Formula, Symmetry, Case, Theory, Remark, Result
Al2SrO4, Fd-3m, "O vacancy diffusion, ion charge: -2, path: the easiest", ML-r2SCAN on a learned potential's paths, -, activation energy for migration 0.4 eV
AlZnCo4, C2/m, (11-2) face, an ML model of the study of adsorption in HSE06 (starting from r2SCAN's structures), -, HSE06 adsorption energy of CH3 0.5 eV
Rb2Pt(GeO3)2, C2/m, -, ML-r2SCAN, -, mh 5 m₀
BaScAgSe3, Cmcm, Mg on Sc's site, ML-r2SCAN+rVV10 with HSE06 band edges, further charges may be stable, (0/-) thermodynamic transition level above the valence band edge 0.0 eV